Sr<sub>2</sub>MnTiO<sub>6</sub> in P4/mmm by ML-r2SCAN+U and HSE06 => clamped-ion dielectric permittivity ε(∞) 6.01
ZnNiSnO<sub>4</sub> in Imma by ML-HSE06 hybrid DFT => clamped-ion dielectric permittivity ε(∞) 3.90
Ag<sub>7</sub>BO<sub>6</sub> in R3 by ML-r2SCANh => clamped-ion dielectric permittivity ε(∞) 6.47
K<sub>2</sub>PdF<sub>6</sub> in P6<sub>3</sub>mc by ML-r2SCAN meta-GGA => r2SCAN-calculated ε<sub>inf</sub> 2.40
C4H4BrKN2O3 in P21/c by ML-HSE06 hybrid DFT => clamped-ion dielectric permittivity ε(∞) 2.57
Na<sub>2</sub>SrOsO<sub>6</sub> in P2<sub>1</sub>/c by ML-HSE06 hybrid DFT => clamped-ion dielectric permittivity ε(∞) 4.46
Cs<sub>2</sub>SnN<sub>2</sub> in Ibam by ML-HSE06 hybrid DFT => clamped-ion dielectric permittivity ε(∞) 4.37
Cs<sub>3</sub>KHf<sub>2</sub>O<sub>6</sub> in Ama2 by ML-DFT (PBEsol) => clamped-ion dielectric permittivity ε(∞) 3.40
Li7Ag2B4O11 in P3 by ML-r2SCAN and HSE06 => clamped-ion dielectric permittivity ε(∞) 3.43
BaIn<sub>2</sub>GeSe<sub>6</sub> in P1 by ML-HSE06 hybrid DFT => clamped-ion dielectric permittivity ε(∞) 6.26
BaSrTi2O6 in Cm by ML-HSE06 hybrid DFT => clamped-ion dielectric permittivity ε(∞) 4.86
Sr<sub>2</sub>Al<sub>2</sub>S<sub>5</sub> in P1 by ML-r2SCAN and r2SCAN+rVV10 => clamped-ion dielectric permittivity ε(∞) 4.34